Formula; Symmetry; Case; Method; Remark; Result
GeSe3Te4Y8; Pmm2, orthorhombic; -; ML-r2SCAN+rVV10; -; bulk modulus K 72 GPa
Mn2O18Sc4Si5; Cccm, orthorhombic; -; ML-r2SCAN+U and HSE06; -; electronic contribution to the dielectric constant 3.07
amorphous Fe87Nb13 oxide; -; -; ML-r2SCAN+rVV10; a learned potential made the glass; energy of formation ΔE_f -2.19 eV/atom
AgGeS3Y; Pnma, orthorhombic; -; ML-HSE06 hybrid DFT; -; estimated bandgap energy 1.95 eV
Fm-3m KBr(100) on Fd-3m MgSc2S4(110); -; -; ML-r2SCAN+rVV10; this method failed a lab check; interfacial work of separation 0.36 J/m2
AgAsGeO5; C2/c, monoclinic; point defect v(Ge), under the most favorable growth conditions for the defect; ML-r2SCAN with HSE06 band edges; further charges may be stable; defect formation energy with E_F halfway between the VBM and CBM 4.04 eV
AuBiS2; P3m1, trigonal; -; ML-HSE06 hybrid DFT; -; estimated bandgap energy 1.24 eV
Al5Mg2; P6_3/mmc, hexagonal; (0001) face; ML-RPBE; -; RPBE-calculated nitrogen adsorption energy ΔE_N* -0.80 eV
BeHgTe2; P-4m2, tetragonal; -; ML-r2SCAN and r2SCAN+rVV10; -; electronic contribution to the dielectric constant 9.5
CoNb4C2S4; P2/m; (001) surface; ML-GGA-PBEsol; -; workfunction 4.84 eV
Ag2InLa; Fm-3m, cubic; -; ML-r2SCAN meta-GGA; -; estimated bandgap energy 0.00 eV
O4PW; Cmmm, orthorhombic; -; ML-r2SCAN+U; -; hole mass 1.64 m_e
amorphous indium-selenium (43 at.% In and 57 at.% Se); -; -; ML-r2SCAN+rVV10; a learned potential made the glass; E-modulus 36.8 GPa
Cs6SrPb4N2Cl16; P-1; -; ML-r2SCAN+rVV10; -; CBM effective mass 1.52 m_e
Bi2Fe2Al2O9; Pbam; -; ML-r2SCAN+U; -; hole mass 3.7 m_e
junction between Ba0.5Sr0.5Hf0.75Ti0.25O3 and SrZr0.75Ti0.25O3, coherently strained to (001)-oriented SrZrO3; -; -; an ML model of a dielectric-dependent hybrid with spin–orbit coupling; this method failed a lab check; E_v(Ba0.5Sr0.5Hf0.75Ti0.25O3) - E_v(SrZr0.75Ti0.25O3) 0.04 eV
a-Si15.2Al12.9Ca5.3B4.6O62; -; -; ML-r2SCAN+rVV10; a learned potential made the glass; density 2.54 g/cm³
bilayer AlSiCl3; -; -; ML-r2SCAN+rVV10; this method failed a lab check; work of adhesion 0.151 J/m2
Bi2Hf4NbOs; I4/mcm, tetragonal; -; ML-r2SCAN meta-GGA; -; ω_p 2.74 eV
Si10C9; C222; -; ML-r2SCAN meta-GGA; without LO-TO splitting; maximum zone-center phonon frequency (no LO-TO splitting) 938 cm^-1
Nd5GeAs2ClO12; P-1; -; ML-r2SCAN meta-GGA; -; formation energy -2.87 eV/atom
AlSn on amorphous ZrO2; -; -; ML-r2SCAN meta-GGA; a learned potential made the glass; rigid work of separation 1.61 J/m2
Ag2ClO3V; P2_1/c, monoclinic; -; ML-r2SCAN meta-GGA; -; hole mass 3.3 m_e
Co6F19K7; P2_1/c, monoclinic; -; ML-r2SCAN+U; -; estimated bandgap energy 3.76 eV